README: all listed values are machine-learned estimates of what the stated method would give and should not be cited as calculations or measurements. Some random noise has been added.

Applied to Pt(111) in contact with Ti-ended Ti₂AlC(0001) (211 MAX structure) across an interface containing 0.44 ML of chlorine (remark: this method has passed no lab check, and failed one on pairs that react), estimated r²SCAN+rVV10 gives the separation energy per unit area (after relaxation, impurity kept on the side that minimizes the energy) as 0.3 J/m2.
Note that the estimated r²SCAN+rVV10 relaxed work of adhesion for Cu(111) on Pd₂Si(0001) (Fe2P structure) with 8.3e14 chlorine atoms per square centimetre between them (remark: this method has passed no lab check, and failed one on pairs that react) is 0.9 J/m2.
The estimated r²SCAN+rVV10 functional places the work of separation (relaxed, with the impurity staying on whichever surface gives the lower energy) for a film of Au(001) on V-ended VB₂(0001) (aluminium diboride structure) with titanium at an areal density of 14.1 nm^-2 at the interface (remark: this method has passed no lab check, and failed one on pairs that react) at 4.9 J/m2.
Here the relaxed separation work for PtSi(111) (MnP structure) covered first with hydrogen at an areal density of 8.3 nm^-2 and then with Sn(100) (remark: not checked against measurements) is given by estimated r2SCAN as about 0.38 J/m2.
